Surrogate-model predictions

We ran surrogate r2SCAN+rVV10 on a Ti3InN(111)/MgAl2Se4(0001) junction (remark: this method failed a lab check: work of separation) and found that its work per unit area to separate the interface into two free surfaces is 0.9 J/m2.
We ran surrogate r2SCAN+rVV10 on a ScNbO4(010)/ferroelectric orthorhombic HfO2(100) junction and found that its work per unit area to separate the interface into two free surfaces is 2.8 J/m2.
We ran surrogate r2SCAN+rVV10 on a Nb(110)/CuGaS2(101) junction (remark: this method failed a lab check: work of separation) and found that its work per unit area to separate the interface into two free surfaces is 2.7 J/m2.
When a Ca2Si(100)/Cr2O3(0001) junction is calculated with surrogate r2SCAN+rVV10, the work per unit area to separate the interface into two free surfaces is 2.9 J/m2.
We ran surrogate r2SCAN+rVV10 on Pm-3m NiAl(110) on Im-3m Ta(100) and found that its work per unit area to separate the interface into two free surfaces is 3.7 J/m2.
We ran surrogate r2SCAN+rVV10 on P6/mmm LaGa2(10-11) on P63/mmc CuAlO2(10-10) (remark: this method failed a lab check: work of separation) and found that its work per unit area to separate the interface into two free surfaces is 1.2 J/m2.
When a Nb3Sn(110)/Ta6S(100) junction is calculated with surrogate r2SCAN+rVV10, the work per unit area to separate the interface into two free surfaces is 4.5 J/m2.
We ran surrogate r2SCAN+rVV10 on a Cd(0001)/La-terminated X1 oxyorthosilicate-type La2SiO5(010) stack (remark: this method failed a lab check: a work of adhesion's change between two substrates) and found that its reversible work per unit area to separate the interface into two free surfaces is 0.6 J/m2.
We ran surrogate r2SCAN+rVV10 on an In(110)/HfSiO4(101) junction (remark: this method failed a lab check: work of separation) and found that its work per unit area to separate the interface into two free surfaces is 0.9 J/m2.
When a MoN(10-10)/rhombohedral CuAlO2(01-12) junction is calculated with surrogate r2SCAN+rVV10 (remark: this method failed a lab check: work of separation), the work per unit area to separate the interface into two free surfaces is 1.9 J/m2.
When a Mg2PN3(100)/Y3GaO6(110) junction is calculated with surrogate r2SCAN+rVV10, the work per unit area to separate the interface into two free surfaces is 1.4 J/m2.
We ran surrogate r2SCAN+rVV10 on a BaZnF4(010)/tetragonal PbTiO3(100) junction and found that its work per unit area to separate the interface into two free surfaces is 1.1 J/m2.
When a Pd2Si(0001)/YI3(0001) junction is calculated with surrogate r2SCAN+rVV10 (remark: this method failed a lab check: work of separation), the work per unit area to separate the interface into two free surfaces is 0.5 J/m2.
When an YGe(010)/Cu2SnTe3(010) junction is calculated with surrogate r2SCAN+rVV10, the work per unit area to separate the interface into two free surfaces is 1.4 J/m2.
When a Ga(010)/rock salt-type NbC(001) stack is calculated with surrogate r2SCAN+rVV10 (remark: this method has passed no lab check, and failed one on pairs that react), the reversible work per unit area to separate the interface into two free surfaces is 1.6 J/m2.
We ran surrogate r2SCAN+rVV10 on a Pd(111)/rhenium diboride-type ReB2(10−10) stack (remark: this method has passed no lab check, and failed one on pairs that react) and found that its reversible work per unit area to separate the interface into two free surfaces is 4.6 J/m2.
We ran surrogate r2SCAN+rVV10 on a Pt(110)/RhSi(110) junction and found that its work per unit area to separate the interface into two free surfaces is 4.3 J/m2.
When a PdHg(110)/YB6(111) junction is calculated with surrogate r2SCAN+rVV10, the work per unit area to separate the interface into two free surfaces is 1.6 J/m2.
We ran surrogate r2SCAN+rVV10 on a Fe(110)/rock salt-type ZrN(110) stack (remark: this method has passed no lab check, and failed one on pairs that react) and found that its reversible work per unit area to separate the interface into two free surfaces is 3.8 J/m2.
When a TiTc(100)/Ta2B(211) junction is calculated with surrogate r2SCAN+rVV10, the work per unit area to separate the interface into two free surfaces is 5.4 J/m2.
We ran surrogate r2SCAN+rVV10 on Im-3m W(100) on Pnma SrSnO3(001) (remark: this method failed a lab check: work of separation) and found that its work per unit area to separate the interface into two free surfaces is 3.6 J/m2.
We ran surrogate r2SCAN+rVV10 on a cubic C(111)/SrMg2Bi2(0001) junction and found that its work per unit area to separate the interface into two free surfaces is 0.4 J/m2.
We ran surrogate r2SCAN+rVV10 on a TiAl(101)/anti-CdI2-type Ta2C(0001) stack (remark: this method has passed no lab check, and failed one on pairs that react) and found that its reversible work per unit area to separate the interface into two free surfaces is 4.5 J/m2.
When a ThN(110)/Mo(110) junction is calculated with surrogate r2SCAN+rVV10, the work per unit area to separate the interface into two free surfaces is 3.1 J/m2.